# Estimates from a network trained on simulations for real and hypothetical materials (not calculations)

With ML-r2SCAN with HSE06's shift, we obtain for amorphous Se50Ti31Al19 oxynitride with 30% N (remark: a learned potential made the glass; this method failed a lab check) a real part of the refractive index at 633 nm of 2.197. Calculations on glassy Si$_{0.64}$Sr$_{0.28}$Ca$_{0.08}$O$_{0.53}$N$_{0.74}$ with ML-r2SCAN with HSE06's shift (remark: a learned potential made the glass; this method failed a lab check) yield a real part of the refractive index at 633 nm of 1.861.